# Estimates from a network trained on simulations for real and hypothetical materials

At the ML-r2SCAN level, SrMn4Ag2GeSe4S4 (#1) shows an effective mass of holes of 1.96 mₑ.
According to ML-r²SCAN+rVV10, BaMnRu2O18 (#1) has an effective mass of holes of 21.9 mₑ.
According to ML-r2SCAN, TaMnFeSi (F-43m) has an effective mass of holes of 0.79 mₑ.
At the ML-r²SCAN+U level, GaCrTeO6 (#102) shows an effective mass of holes of 8.2 mₑ.
At the ML-r2SCAN level, Ba3Y2(PO4)4 (#14) shows an effective mass of holes of 17.7 mₑ.
At the ML-r²SCAN+rVV10 level, HfZrN2Cl2 (Pmm2) shows an effective mass of holes of 0.68 mₑ.
At the ML-r²SCAN+U level, Ca2NiF6 (#136) shows an effective mass of holes of 22.6 mₑ.
At the ML-r²SCAN+rVV10 level, NbP2S2Br6O4 (R3m) shows an effective mass of holes of 11.2 mₑ.